Machine-learning estimates, not calculations

| crystal | theory | interface separation energy [J/m^2] |
|---|---|---|
| cubic ZnS(110) grown on MgCl₂(0001) | ML-r2SCAN+rVV10 | 0.16 |